Surrogate-model predictions

We ran ML-estimated r²SCAN+rVV10 on BaPd(010) on a P(010) substrate (remark: this method failed a lab check: work of separation) and found that its work of separation (WoS) is 1.05 J/m^2.
When TiAl(001) on a Co2FeGa(100) substrate is calculated with ML-estimated r²SCAN+rVV10, the work of separation (WoS) is 5.84 J/m^2.
We ran ML-estimated r²SCAN+rVV10 on CuAl2(211) on a RbErS2(10-14) substrate (remark: this method failed a lab check: work of separation) and found that its work of separation (WoS) is 0.88 J/m^2.
We ran ML-estimated r²SCAN+rVV10 on YbSi2(10-11) on a CdBr2(0001) substrate (remark: this method failed a lab check: work of separation) and found that its work of separation (WoS) is 0.34 J/m^2.